monoclinic F5In2LaO4S (space group C2/m) by ML-r²SCAN -> vibrational free energy F_vib at T = 298 K 19 meV per atom
cubic Ag6S8WZr (space group F-43m) by ML-r²SCAN -> vibrational free energy F_vib at T = 298 K -32 meV per atom
monoclinic BKS2 (space group P21) by ML-r²SCAN -> vibrational free energy F_vib at T = 298 K 7 meV per atom
orthorhombic GeNbPbSe10Sn3 (space group Pbca) by ML-r²SCAN+rVV10 -> vibrational free energy F_vib at T = 298 K -48 meV per atom
Nb3Ni (space group Pm-3n) by ML-r²SCAN -> vibrational free energy F_vib at T = 298 K -25 meV per atom
CaMgSi (space group Pnma) by ML-r²SCAN -> vibrational free energy F_vib at T = 298 K -2 meV per atom
hexagonal AlNZr2 (space group P63/mmc) by ML-r²SCAN -> vibrational free energy F_vib at T = 298 K 19 meV per atom
tetragonal Ag2CdGeS4 (space group I-42m) by ML-r²SCAN+rVV10 -> vibrational free energy F_vib at T = 298 K -31 meV per atom
rhombohedral AgCs3O16Re4 (space group R32) by ML-r²SCAN -> vibrational free energy F_vib at T = 298 K 9 meV per atom
tetragonal F48Fe7InLi12Na12 (space group P42/m) by ML-r²SCAN -> vibrational free energy F_vib at T = 298 K 19 meV per atom
triclinic AgO8SrV2 (space group P-1) by ML-r²SCAN -> vibrational free energy F_vib at T = 298 K 36 meV per atom
monoclinic Cu3PdSi4 (space group P21/m) by ML-r²SCAN -> vibrational free energy F_vib at T = 298 K 0 meV per atom
rhombohedral Au4InMg2Zn (space group R-3m) by ML-r²SCAN -> vibrational free energy F_vib at T = 298 K -63 meV per atom
Al2TiO5 (space group C2/m) by ML-r²SCAN -> vibrational free energy F_vib at T = 298 K 69 meV per atom
orthorhombic Gd2O4SeSi (space group Pbcm) by ML-r²SCAN -> vibrational free energy F_vib at T = 298 K 33 meV per atom
orthorhombic CH3RbN2O (space group P212121) by ML-r²SCAN+rVV10 -> vibrational free energy F_vib at T = 298 K 158 meV per atom